Surrogate-model predictions

formula; system; theory; remark; charge-state transition level (3-/-) referenced to the VBM [eV]
m-hafnia; beryllium–aluminum complex (BeHf–AlHf); ML-HSE06; shallow levels aren't counted; 1.99